Machine-learning estimates, not calculations

Task: estimate the ML-predicted HSE06 result for a complex of a Ge monovacancy and Zr replacing Ge in hexagonal GeO2 (remark: shallow levels aren't counted).
Answer: transition level (2-/4-) above E_v 4.87 eV

Q: What does ML-estimated HSE06 give for a complex of Sc replacing Ga and I replacing O in monoclinic Ga2O3 (remark: shallow levels aren't counted)?
A: The triple donor level (3+/2+) above E_v is 0.58 eV.

Q: What does ML-estimated HSE06 give for Hf on La's site next to interstitial N in hexagonal La2O3 (space group P-3m1) (remark: shallow levels aren't counted)?
A: The double acceptor level (1-/2-) above E_v is 4.96 eV.

Q: What does ML-predicted HSE06 give for a complex of N in an interstitial position and Ge replacing Al in corundum (Al2O3) (remark: shallow levels aren't counted)?
A: The transition level (0/2-) above E_v is 5.92 eV.

Q: What does ML-HSE06 give for Be on Si's site next to W on C's site in 4H-SiC (space group P63mc) (remark: shallow levels aren't counted)?
A: The acceptor level (0/1-) above E_v is 2.94 eV.

Task: estimate the ML-HSE06 result for a complex of N replacing O and Cd replacing Hf in HfO2 (space group No. 29) (remark: shallow levels aren't counted).
Answer: acceptor level (0/1-) above E_v 2.34 eV

Q: What does estimated HSE06 give for a complex of Li in an interstitial position and an O monovacancy in low quartz (SiO2) (remark: shallow levels aren't counted)?
A: The donor level (1+/0) above E_v is 5.91 eV.

Task: estimate the surrogate HSE06 result for a complex of C in an interstitial position and Mo replacing Zr in m-ZrO2 (remark: shallow levels aren't counted).
Answer: transition level (3-/4-) above E_v 5.16 eV

Task: estimate the ML-predicted HSE06 result for a complex of Fe in an interstitial position and Y replacing Al in wurtzite AlN (remark: shallow levels aren't counted).
Answer: donor level (1+/0) above E_v 3.34 eV

Q: What does estimated HSE06 give for interstitial C next to interstitial Li in wurtzite GaN (space group P63mc) (remark: shallow levels aren't counted)?
A: The triple donor level (3+/2+) above E_v is 0.63 eV.

Task: estimate the surrogate HSE06 result for a complex of Si replacing Hf and Re replacing Hf in ordered Hf0.5Zr0.5O2 (space group No. 7) (ordered alloy phase) (remark: shallow levels aren't counted).
Answer: triple donor level (3+/2+) above E_v 2.61 eV

Q: What does ML-HSE06 give for In on Si's site next to interstitial Mn in diamond cubic Si (space group Fd-3m) (remark: shallow levels aren't counted)?
A: The donor level (1+/0) above E_v is 0.84 eV.

Q: What does ML-predicted HSE06 give for a complex of Li in an interstitial position and Hf replacing Zn in zinc-blende ZnS (remark: shallow levels aren't counted)?
A: The transition level (3+/1+) above E_v is 1.9 eV.

Q: What does ML-predicted HSE06 give for a complex of K in an interstitial position and a substitutional As impurity in cubic diamond (C) (remark: shallow levels aren't counted)?
A: The donor level (1+/0) above E_v is 4.14 eV.

Task: estimate the ML-estimated HSE06 result for interstitial Na next to interstitial Na in HfSiO4 (space group I41/amd) (remark: shallow levels aren't counted).
Answer: transition level (0/2-) above E_v 6.55 eV

Task: estimate the ML-HSE06 result for a complex of Cl in an interstitial position and Ag replacing Be in wurtzite BeO (remark: shallow levels aren't counted).
Answer: acceptor level (0/1-) above E_v 5.8 eV